Machine-learning estimates for real and hypothetical materials:

1. SiPtPb2Se4 (R-3): ML-hybrid DFT (HSE06) estimated band gap 0.86 eV
2. CdBeSe$_{2}$ (Cc): ML-hybrid DFT (HSE06) estimated band gap 2.78 eV
3. In$_{4}$TiO$_{8}$ (C2/m): ML-GW (G0W0@r2SCAN) estimated band gap 3.81 eV
4. CaSc$_{2}$S$_{4}$ (Cmcm): ML-hybrid DFT (HSE06) estimated band gap 1.74 eV
5. K$_{5}$CoPoO$_{2}$ (P4/mmm): ML-hybrid DFT (HSE06) estimated band gap 2.17 eV
6. Mg$_{6}$Ga$_{3}$Sb$_{3}$As$_{8}$N$_{4}$ (C2/c): ML-hybrid DFT (HSE06) estimated band gap 0.96 eV
7. Rb12SiTe3F10 (Pmmm): ML-hybrid DFT (HSE06) estimated band gap 2.98 eV
8. LaBiMgSiO$_{6}$ (P2$_{1}$): ML-hybrid DFT (HSE06) estimated band gap 4.60 eV